{"formula": "Rh6SbTa", "sg": "Pmma, No. 51", "xc": "ML-DFT (r2SCAN)", "lowest plasma frequency [eV]": 2.88}
{"formula": "CoRh4Sc5", "sg": "P4/mmm, No. 123", "xc": "ML-DFT (r2SCAN)", "interband ε2 (0.5 eV)": 71}
{"formula": "ordered FrBa0.5Sr0.5NpVO7", "sg": "P-1, No. 2", "case": "at a temperature of 300 K", "xc": "ML-DFT (r2SCAN)", "lattice thermal conductivity in 100 nm grains [W/(m K)]": 0.78}
{"formula": "F3Li3O3W", "sg": "R3, No. 146", "xc": "ML-DFT (r2SCAN)", "largest longitudinal e [C/m²]": 0.76}
{"formula": "Ag2Hf5Mg", "sg": "I4/mcm, No. 140", "xc": "ML-DFT (r2SCAN)", "transverse sound speed [km/s]": 1.86}
{"formula": "Ba8P3S8Si3Y12", "sg": "P2/m, No. 10", "xc": "ML-r²SCAN+rVV10", "sunlight absorbed by an opaque piece [%]": 65.2}
{"formula": "Ba3Mn3O7", "sg": "Cc", "case": "at 300 K", "xc": "ML-DFT (r2SCAN)", "lattice thermal diffusivity [mm²/s]": 1.17}
{"formula": "RbS6TaU", "sg": "P312, No. 149", "xc": "ML-r²SCAN+rVV10", "electron mass (in the ab plane) [m_e]": 17.5}
{"formula": "Gd4MgPt", "sg": "F-43m, No. 216", "xc": "ML-DFT (r2SCAN)", "volume [Å³/atom]": 27.8}
{"formula": "GdNi16O21", "sg": "P31c, No. 159", "case": "at a temperature of 300 K", "xc": "ML-r²SCAN+U", "median speed (heat carriers) [km/s]": 3.27}
{"formula": "Br6GeLiRu", "sg": "P312, No. 149", "xc": "ML-r²SCAN+rVV10", "cohesive energy with spin-orbit coupling [eV/atom]": 2.92}
{"formula": "Ir2NiTi", "sg": "Fm-3m, No. 225", "xc": "ML-DFT (r2SCAN)", "net moment [μB/atom]": 0.031}
{"formula": "Pt4YZn", "sg": "F-43m, No. 216", "xc": "ML-DFT (r2SCAN)", "cohesive energy with spin-orbit coupling [eV/atom]": 5.16}
{"formula": "Fm-3m Mg2Ge(111) deposited on Fd-3m Si(110)", "xc": "ML-r²SCAN+rVV10 with HSE06 band edges", "conduction offset (film less substrate) [eV]": -0.43}
{"formula": "AgCeO5V", "sg": "C2/c, No. 15", "xc": "ML-DFT (r2SCAN)", "largest atomic moment [μB]": 0.66}
{"formula": "Sr3Al2Ga4BW", "sg": "R3m", "xc": "ML-DFT (r2SCAN)", "elastic constant (C12) [GPa]": 35}
{"formula": "Cu5Ni4", "sg": "I4/mmm, No. 139", "xc": "ML-DFT (r2SCAN)", "interband ε2 (3 eV)": 10.0}
{"formula": "B4O12SrTa3", "sg": "C2, No. 5", "xc": "ML-r²SCAN+U", "elastic constant (C12) [GPa]": 125}
{"formula": "CrGaRhZn", "sg": "F-43m, No. 216", "xc": "ML-DFT (r2SCAN)", "reflectance (450 nm) [%]": 46.0}
{"formula": "CuNi5Te8", "sg": "P6_3/m, No. 176", "xc": "ML-DFT (r2SCAN)", "magnetisation [T]": 0.028}
{"formula": "Ni2O12Ra4SeTe", "sg": "P2_1/c, No. 14", "xc": "ML-r²SCAN+U", "isochoric specific heat at 298 K [J/(g K)]": 0.288}
{"formula": "C2Co6Cr3Fe3", "sg": "Pm, No. 6", "xc": "ML-DFT (r2SCAN)", "magnetisation [T]": 0.898}
{"formula": "Al3Ga2SiAg18", "sg": "C2/m", "xc": "ML-DFT (r2SCAN)", "interband ε2 (1.5 eV)": 17.4}
{"formula": "Sr3Ca5Se8", "sg": "R-3m", "xc": "ML-r²SCAN+rVV10", "vibrational free energy (298 K) [meV/atom]": -33}